Values estimated by a neural network for materials that may not exist:

| Crystal | Space group | Case | Functional | Remark | Result |
|---|---|---|---|---|---|
| melt-quenched amorphous Al–Ta–O (29.2 at.% Al, 7.7 at.% Ta and 63.1 at.% O) | - | - | ML-r2SCAN with HSE06's shift | a learned potential made the glass; this method failed a lab check | predicted Tauc gap 5.1 eV |
| Ba3Fe2IrO9 | P-3m1 | - | ML-r2SCAN+U | - | predicted VBM–CBM gap 0.7 eV |
| YPdTa | P-62m | - | ML-r²SCAN | - | B0 124 GPa |
| CdMg2N2 | P3121 | - | ML-r2SCANh | - | ε(0) 15 |
| Ge5SnBr4 | I4/m | - | ML-r²SCAN | - | shear modulus 13 GPa |
| melt-quenched amorphous Zn–W–Ge–O (12.7 at.% Zn, 12.4 at.% W, 8.4 at.% Ge and 66.6 at.% O) | - | - | ML-r2SCAN+rVV10 | a learned potential made the glass | E_form -2.0 eV per atom |
| Ni(001) on KCl(110) (rock salt structure) | - | - | ML-r2SCAN+rVV10 with HSE06 band edges | - | Schottky barrier height for electrons 2.3 eV |
| NaNbO3 | P2/c | dysprosium-on-sodium substitution (Dy(Na)) | an ML model of the study of a defect (r2SCAN, against HSE06's band edges, with one trapped carrier's self-interaction removed) | further charges may be stable | defect formation energy at mid-gap under the most favorable growth conditions -2.0 eV |
| BAs(001) with a Pd2Si overlayer | - | - | ML-r²SCAN | - | γ_int 1.0 J m-2 |
| CaZn2(AsO4)2 | P21/c | missing calcium atom (v(Ca)), in the growth limit that most favours this defect | ML-r2SCAN with HSE06 band edges | further charges may be stable | defect formation enthalpy with the Fermi energy at midgap 2.9 eV |
| Mg2Ga2Te2S3 | P-3m1 | - | ML-r2SCAN+rVV10 | without LO-TO splitting | highest optical phonon frequency at Γ 442 cm-1 |
| C | P63/mmc | dilute Sb dopant | ML-r2SCAN+rVV10 | - | solution energy relative to the elemental solute 7.3 eV |
| CaTiO3(001) contacted by NdPt2(110), lattice match 2 | - | - | ML-r2SCAN+rVV10 with HSE06 band edges | this method failed a lab check; 4f levels left out | Schottky barrier height for electrons 0.3 eV |
| ZrPtNi2Si4 | R-3m | - | ML-r²SCAN | - | predicted VBM–CBM gap 0.0 eV |
| SrPd2(110)/InSe(0001) [P63/mmc] interface | - | - | ML-r2SCAN+rVV10 | this method failed a lab check | ideal work of separation (W_sep) 1.0 J m-2 |
| MoHf2 | P6222 | (11-21) surface | ML-r²SCAN | - | work function Φ 4.0 eV |
| Sc2NiSn3In2 | P4/mmm | - | ML-r²SCAN | - | free-carrier plasma frequency 4.9 eV |
| CaFe7Te8 | F-43m | iron hopping between interstitial positions, ion charge: 2, path: the easiest | ML-HSE06 on a learned potential's paths | - | activation energy for migration 0.7 eV |
| RaSe | Fm-3m | Ra and Se on each other's sites, charge: 0 | ML-r2SCAN+rVV10 | - | energy cost of swapping two nearby atoms 9.2 eV |
| Sr5Ca4TaF23 | P2 | - | ML-r2SCAN+rVV10 | - | predicted VBM–CBM gap 5.1 eV |
| Li2HfO3 | C2/c | - | ML-r²SCAN | - | ε(0) 29 |
| Ta4Tc4Ge3P3 (100) surface | C2/m | - | ML-r2SCAN+rVV10 | - | surface energy per unit area 2.0 J m-2 |
| Mg3Ga17CoAg4 | P63/m | - | ML-r²SCAN | - | free-carrier plasma frequency 4.6 eV |
| amorphous Fe77Co15Ta8 | - | - | ML-r²SCAN | a learned potential made the glass | mass per unit volume 8.9 g/cm3 |
| Na3Cd6In3Se4S8 | I-4 | - | ML-r²SCAN | - | high-frequency dielectric constant ε∞ (r2SCAN) 5.1 |
| MgGa2SiAs4 | I-42m | iridium-on-magnesium substitution (Ir(Mg)), in the growth limit that most favours this defect | ML-r2SCAN with HSE06 band edges | further charges may be stable | defect formation enthalpy with the Fermi energy at midgap 2.6 eV |
| Tm2Mg3ReSi9C2 | Cmmm | - | ML-r²SCAN | - | formation enthalpy -0.3 eV per atom |
| SrPt6Ge4 | P-6m2 | - | ML-r²SCAN | - | B0 165 GPa |
| melt-quenched amorphous GeS3 | - | - | ML-r2SCAN+D3 | a learned potential made the glass | E_form -0.2 eV per atom |
| Na4Ca2GeP4 | Cc | - | ML-r²SCAN | - | me* 0.4 mₑ |
| Ge/In0.6875Ga0.3125P, pseudomorphic on Si(001) | - | - | ML-HSE06 + spin-orbit coupling | this method failed a lab check | CBO (In0.6875Ga0.3125P − Ge) -0.1 eV |
| In4B6O15 | R3 | interstitial B | ML-DD-RSH-CAM | further charges may be stable | ε(0/-1) − Ev 6.1 eV |